Task: estimate the ML-HSE result for a Ga antisite on the In site (GaIn) in monoclinic Ga3 In2 O7 [C2/m] (remark: further charges may be stable).
Answer: (1+/0) level relative to the valence band maximum 0.44 eV

Task: estimate the ML-HSE result for interstitial Ag in Ag2ZrS3 [Imm2] (remark: further charges may be stable).
Answer: (1+/0) level relative to the valence band maximum 1.28 eV

Task: estimate the ML-HSE result for a Sb antisite on the Ge site (SbGe) in triclinic Ge3 Mg1 Sb8 Sn1 Zn3 [P-1] (remark: further charges may be stable).
Answer: (1+/0) level relative to the valence band maximum 0.48 eV

Q: What does ML-r²SCAN+rVV10 with HSE06 band edges give for a substitutional Y impurity at the Cd site (YCd) in rhombohedral Cd1 In4 P4 Se1 [R3m] (remark: further charges may be stable)?
A: The (1+/0) level relative to the valence band maximum is 1.26 eV.

Task: estimate the ML-r²SCAN+rVV10 with HSE06 band edges result for an interstitial H atom (H(i)) in cubic Cd3 Hg1 Se4 [P-43m] (remark: further charges may be stable).
Answer: (1+/0) level relative to the valence band maximum 1.06 eV

Task: estimate the ML-r²SCAN+rVV10 with HSE06 band edges result for S on Se's site in GaSiSe3 [C2/m] (remark: further charges may be stable).
Answer: (1+/0) level relative to the valence band maximum 0.06 eV

Task: estimate the ML-r²SCAN with HSE06 band edges result for a substitutional P impurity at the Sn site (PSn) in orthorhombic In2 O5 Sn1 [Cmcm] (remark: further charges may be stable).
Answer: (1+/0) level relative to the valence band maximum 2.91 eV

Q: What does ML-r²SCAN with HSE06 band edges give for a substitutional Nb impurity at the Ti site (NbTi) in monoclinic Bi4Ti3O12 (remark: further charges may be stable)?
A: The (1+/0) level relative to the valence band maximum is 3.24 eV.

Q: What does ML-r²SCAN with HSE06 band edges give for a substitutional Li impurity at the Sr site (LiSr) in trigonal Pa2 Se6 Sr1 [P-31m] (remark: further charges may be stable)?
A: The (1+/0) level relative to the valence band maximum is 0.33 eV.

Q: What does ML-r²SCAN+rVV10 with HSE06 band edges give for a Se antisite on the Cd site (SeCd) in monoclinic Cd3 Hg1 Se6 Zn2 [Cm] (remark: further charges may be stable)?
A: The (1+/0) level relative to the valence band maximum is 0.41 eV.

Q: What does ML-HSE give for a substitutional Zr impurity at the Y site (ZrY) in triclinic F2 O7 Si2 Sr1 Y2 [P-1] (remark: further charges may be stable)?
A: The (1+/0) level relative to the valence band maximum is 5.19 eV.

Q: What does ML-HSE give for interstitial Te in ZnTe [P3m1] (remark: further charges may be stable)?
A: The (1+/0) level relative to the valence band maximum is 0.29 eV.

Q: What does ML-r²SCAN with HSE06 band edges give for a substitutional vanadium impurity at the Ga site in orthorhombic B1 Ca1 Ga1 O4 [Ccc2] (remark: further charges may be stable)?
A: The (1+/0) level relative to the valence band maximum is 3.53 eV.

Q: What does ML-r²SCAN+rVV10 with HSE06 band edges give for a substitutional Sr impurity at the K site (SrK) in rhombohedral K1 Se2 Sm1 [R-3m] (remark: further charges may be stable; 4f levels left out)?
A: The (1+/0) level relative to the valence band maximum is 2.59 eV.

Task: estimate the ML-HSE result for a substitutional Al impurity at the Zn site (AlZn) in hexagonal O1 Zn1 [P63mc] (remark: further charges may be stable).
Answer: (1+/0) level relative to the valence band maximum 2.47 eV

Q: What does ML-DD-RSH-CAM give for a substitutional Se impurity at the As site (SeAs) in rhombohedral As2 Ca1 Ga2 [R-3m] (remark: further charges may be stable)?
A: The (1+/0) level relative to the valence band maximum is 0.38 eV.

Q: What does ML-r²SCAN with HSE06 band edges give for a substitutional S impurity at the O site (SO) in monoclinic In2 O5 Sr2 [C2/m] (remark: further charges may be stable)?
A: The (1+/0) level relative to the valence band maximum is 0.76 eV.

Q: What does ML-PBE0 give for a substitutional Si impurity at the Al site (SiAl) in hexagonal Al1 N1 [P63mc] (remark: further charges may be stable)?
A: The (1+/0) level relative to the valence band maximum is 5.78 eV.

Task: estimate the ML-HSE result for a substitutional I impurity at the O site (IO) in hexagonal Ag1 In1 O2 [P63/mmc] (remark: further charges may be stable).
Answer: (1+/0) level relative to the valence band maximum 1.60 eV

Task: estimate the ML-r²SCAN with HSE06 band edges result for an interstitial H atom (H(i)) in rhombohedral Au1 F1 O1 [R-3] (remark: further charges may be stable).
Answer: (1+/0) level relative to the valence band maximum 1.94 eV

Task: estimate the ML-HSE result for a missing Ge atom (VGe) in tetragonal Be2 Ge1 P4 Sn1 [I-4] (remark: further charges may be stable).
Answer: (1+/0) level relative to the valence band maximum 0.31 eV

Q: What does ML-r²SCAN with HSE06 band edges give for a missing Nb atom (VNb) in orthorhombic Nb2 O5 [P212121] (remark: further charges may be stable)?
A: The (1+/0) level relative to the valence band maximum is 1.24 eV.

Task: estimate the ML-r²SCAN with HSE06 band edges result for Bi on O's site in K2TiO3 [Cmcm] (remark: further charges may be stable).
Answer: (1+/0) level relative to the valence band maximum 2.72 eV

Q: What does ML-r²SCAN+rVV10 with HSE06 band edges give for a substitutional F impurity at the Se site (FSe) in monoclinic Hf1 Se3 [P21/m] (remark: further charges may be stable)?
A: The (1+/0) level relative to the valence band maximum is 0.92 eV.